Machine-learning estimates, not calculations

* Ni(111)–FeB-type HfSi(111) interface: estimated r2SCAN+rVV10 (remark: this method has passed no lab check, and failed one on pairs that react) work of separation 3.91 J/m2
* Fm-3m Pt(111) on P21/c As2S3(010): estimated r2SCAN+rVV10 (remark: this method failed a lab check: work of separation) work of separation 1.26 J/m2